Task: estimate the ML-r²SCAN result for a-La₀.₅₇Bi₀.₄₃O₁.₅ (remark: a learned potential made the glass).
Answer: static k value 22.9